Surrogate-model predictions

Fm-3m Ca(100) on C2/m CuAl(001); ML-predicted r2SCAN+rVV10; interfacial work of separation 2.29 J/m^2
WP<sub>2</sub>(010) grown on TiAl(101); ML-predicted r2SCAN+rVV10; interfacial work of separation 2.91 J/m^2
Fm-3m NiSi2(111) on Cmcm YGe(010); ML-predicted r2SCAN+rVV10; interfacial work of separation 2.07 J/m^2
LaRu<sub>2</sub>(100) grown on SiS<sub>2</sub>(110); ML-predicted r2SCAN+rVV10 (remark: this method failed a lab check: work of separation); interfacial work of separation 1.6 J/m^2